* CuSbC3N4 (space group Pna21): ML-r²SCAN largest electromechanical coupling k_t² 2.59 %
* Mn2Fe3Al4 (space group I4/mmm): ML-r²SCAN N(E_F) 0.504 per eV per atom
* barium manganese scandium sulfide BaMnSc2S5 (space group Cmc2_1, no. 36), T = 300 K: ML-r²SCAN frequency below which phonons contribute 90% of κ_L 165 cm⁻¹
* Ge2MgP4Zn (space group I-4, no. 82): ML-r²SCAN+rVV10 net magnetic moment μ 0.000 Bohr magnetons per atom
* lanthanum ruthenium germanide LaRuGe4 (space group Pbam, no. 55): ML-r²SCAN compressional wave velocity 5.03 km s⁻¹
* lanthanum aluminum sulfide LaAlS3 (space group Pnma, no. 62): ML-r²SCAN shifted to the HSE06 gap lowest photon energy with direct absorption coefficient α_dir ≥ 10 μm⁻¹ 3.69 eV
* AsCdSe4Tl3 (space group P6_3, no. 173): ML-r²SCAN + SOC conduction-band spin splitting Δ_c 5.8 meV
* Ag3Ga intermetallic (space group P6_3/mmc, no. 194): ML-r²SCAN maximum plasma frequency 7.90 eV
* ScNb2Al5 intermetallic (space group I4/mmm, no. 139): ML-r²SCAN mean atomic volume 17.0 Å³/atom
* Mg2AlZnAg2 (space group Imm2): ML-r²SCAN reflectance at 550 nm 73.3 %
* Ca5Y15Ni8Rh12 intermetallic (space group R-3m, no. 166): ML-r²SCAN compressional wave velocity 4.38 km s⁻¹
* calcium zirconium nitride Ca5Zr2N6 (space group C2/m, no. 12): ML-HSE estimated smallest direct gap 2.16 eV
* In0.375Al0.375Ga0.25As0.8125P0.1875–InAlAs (In content 43.75%) heterointerface grown on InP(001): ML-HSE06 + SOC estimated band gap of In0.375Al0.375Ga0.25As0.8125P0.1875 1.30 eV
* BrCrIO4 (space group P-1, no. 2): ML-r²SCAN+U elastic modulus c44 25.0 GPa
* InSbO4 (space group P2/m): ML-HSE reflectivity below the band gap 0.107
* Al3Ga6Ir4Pd8 (space group P-3m1): ML-r²SCAN N(E_F) 0.285 per eV per atom
* nickel vanadium tantalum oxide NiVTaO6 (space group P4_2nm, no. 102): ML-r²SCAN+U shifted to the HSE06 gap lowest photon energy with direct absorption coefficient α_dir ≥ 10 μm⁻¹ 2.74 eV
* H2MnS2 (space group P-3m1, no. 164): ML-r²SCAN+U+rVV10 shifted to the HSE06 gap Abbe number V_d 8.0
* Ti2Pd3 intermetallic (space group Cmcm, no. 63): ML-r²SCAN absorptive part of the interband relative permittivity at 1 eV 29.5
* europium zinc silicide Eu4Zn3Si (space group R-3m, no. 166): ML-r²SCAN elastic modulus c11 81 GPa
* C14H9Cl2NO5 (space group P-1, no. 2): ML-r²SCAN+rVV10 vibrational free energy at 100 K 183.8 meV/atom
* zirconium zinc phosphide Zr4ZnP (space group P4/mcc, no. 124): ML-r²SCAN Young's modulus of elasticity 158 GPa
* Cl4Sm2Te (space group C2/c, no. 15): ML-GW (G0W0 from r²SCAN) (remark: 4f levels left out) estimated smallest direct gap 3.94 eV
* Zr2RhCu (space group P21/m): ML-r²SCAN crystallographic density D_x 8.09 g/cm^3
* LiMnNaS4Sc (space group C2/m, no. 12): ML-r²SCAN minimum lattice thermal conductivity 1.00 W/(m·K)
* Na2HfZnSe4 (space group P-6m2): ML-r²SCAN+rVV10 density-of-states mass of conduction electrons 1.24 m_0
* Ca4RhPt intermetallic (space group C2/c, no. 15): ML-r²SCAN elastic modulus c44 18.6 GPa
* BrO2Se2Y6 (space group Cmm2, no. 35): ML-r²SCAN imaginary part of the dielectric function at 633 nm 11.8
* Ca5Er4Ni5Au10 intermetallic (space group C2/m, no. 12): ML-r²SCAN mean atomic volume 20.3 Å³/atom
* LiCaCeTe3 (space group Cmcm): ML-r²SCAN+rVV10 largest spin magnetic moment in an atom-centered sphere 1.06 μB
* B2BaSe4 (space group Cc, no. 9), Cs-for-Ba substitution: ML-HSE (remark: further charges may be stable) (0/-) charge transition level below the CBM 2.44 eV
* calcium molybdenum oxide CaMo2O4 (space group Cm, no. 8): ML-r²SCAN+U modulus of hydrostatic compression 133 GPa